Properties predicted by machine learning for known or invented materials (not simulated directly):

Calculations on La$_2$SbZn (P4$_3$32) with ML-r2SCAN+rVV10 yield a B$_0$ of 56 GPa.
With ML-r2SCAN+rVV10 with HSE06 band edges, we obtain for a Ga vacancy in Ga$_4$GeTe$_7$ (P$\bar{3}$m1) (at the chemical potential limit most favorable to the defect) (remark: further charges may be stable) a ΔH$_f$ (E$_F$ = E$_{VBM}$ + E$_g$/2) of 0.41 eV.
Calculations on Ta2Al3CoGe (Cmmm) with ML-r2SCAN meta-GGA yield a B$_0$ of 170 GPa.
Calculations on Al$_5$Be$_3$Ga$_5$Te$_{20}$Zn$_2$ (Cc) with ML-HSE06 hybrid DFT yield an estimated energy gap of 1.84 eV.